Estimated by a model fitted to DFT

formula  method  remark  work of separation [J/m²]
Mg(10-10) on MgCl₂(0001)  ML-r2SCAN+rVV10  this method failed a lab check: work of separation  0.16
P-6m2 WC(11-20) on C2/c Ta6S(100)  ML-r2SCAN+rVV10  -  4.29
Bi₂S₃(100) on TiNb₃O₆(10-11)  ML-r2SCAN+rVV10  -  0.49
I-43d Th3P4(110) on P6222 CrSi2(10-10)  ML-r2SCAN+rVV10  -  3.12
TiC(100) on CaCl₂(100)  ML-r2SCAN+rVV10  this method failed a lab check: work of separation  0.23
Os(0001) on Al-ended Ti2AlC(0001) (211 MAX structure)  ML-r2SCAN+rVV10  this method has passed no lab check, and failed one on pairs that react  4.46
Pmn21 Cu3PSe4(010) on I4/mmm Tb2O2Te(101)  ML-r2SCAN+rVV10  -  0.67
ZrTe₅(010) on Ti₂AlN(0001)  ML-r2SCAN+rVV10  -  2.22
PaN(111) on AlInAs₂(100) [zincblende (110)]  ML-r2SCAN+rVV10  this method failed a lab check: work of separation  2.3
LaSe(100) on Cs(100)  ML-r2SCAN+rVV10  -  0.26
cubic LaAlO₃(110) on GdAlO₃(100)  ML-r2SCAN+rVV10  -  3.68
Mo₂N(101) on Re(0001)  ML-r2SCAN+rVV10  -  5.51
Ba₂CaWO₆(101) on RbErO₂(0001)  ML-r2SCAN+rVV10  -  0.93
TaB₂(10-11) on Y₆WO₁₂(10-11)  ML-r2SCAN+rVV10  this method failed a lab check: work of separation  1.39
TiAl(101) in contact with NiSi(011) (MnP structure)  ML-r2SCAN+rVV10  this method has passed no lab check, and failed one on pairs that react  3.14
P21/m HfSe3(001) on P63mc InN(10-10)  ML-r2SCAN+rVV10  -  0.53